Estimated by a model fitted to DFT

Pm-3m HfIr3 (100)/Immm Sr2PdO3 (001) interface; ML-predicted r2SCAN+rVV10 (remark: this method failed a lab check: work of separation); W_sep 1.57 J m⁻²
I4_122 cadmium diarsenide (100)/P6_3/mmc gallium(II) sulfide (0001) interface; ML-predicted r2SCAN+rVV10; W_sep 0.35 J m⁻²
Fd-3m ScNi2 (111)/Pnma molybdenum digermanide (100) interface; ML-predicted r2SCAN+rVV10; W_sep 3.55 J m⁻²
Pm-3m Cu3Au (110)/R-3m RbSmO2 (0001) interface; ML-predicted r2SCAN+rVV10 (remark: this method failed a lab check: work of separation); W_sep 0.47 J m⁻²
Cmc2_1 HfGeTe4 (010)/F-43m gallium phosphide (110) interface; ML-predicted r2SCAN+rVV10; W_sep 0.36 J m⁻²
Pm-3m BaNbO3(110) on Pm-3m LaSn3(110); ML-predicted r2SCAN+rVV10; W_sep 1.03 J m⁻²
Cmcm Hf3AlN(010) on R-3c LaCuO3(11-20); ML-predicted r2SCAN+rVV10; W_sep 6.54 J m⁻²
P6/mmm Li3N(10-10) on Pm-3m PbTiO3(110); ML-predicted r2SCAN+rVV10; W_sep 1.76 J m⁻²
Cmcm CaAg (111)/Fd-3m germanium (110) interface; ML-predicted r2SCAN+rVV10 (remark: this method failed a lab check: work of separation); W_sep 1.93 J m⁻²
F-43m zinc sulfide (100)/I4/mmm Sr4As2O (001) interface; ML-predicted r2SCAN+rVV10; W_sep 1.1 J m⁻²
R-3m PdCoO2 (01-12)/R3m Sb2TeSe2 (0001) interface; ML-predicted r2SCAN+rVV10 (remark: this method failed a lab check: work of separation); W_sep 0.54 J m⁻²
tungsten monoboride (110)/titanium (0001) interface; ML-predicted r2SCAN+rVV10 (remark: this method has passed no lab check, and failed one on pairs that react); W_sep 5.14 J m⁻²